Task: estimate the ML-DFT-r2SCAN result for Nb2TaGe2 (space group P4/mbm).
Answer: solar-weighted absorptance of an optically thick sample 43 %

Q: What does ML-DFT-r2SCAN give for Ba₂Ag₃GaSn₄ (space group P4̄m2, tetragonal)?
A: The solar-weighted absorptance of an optically thick sample is 42 %.

Q: What does ML-r²SCAN+rVV10 give for La₃SbSe₂ (space group P3̄m1, trigonal)?
A: The solar-weighted absorptance of an optically thick sample is 58 %.

Q: What does ML-DFT-r2SCAN give for Lu3Ni8Al (space group P63/mmc)?
A: The solar-weighted absorptance of an optically thick sample is 37 %.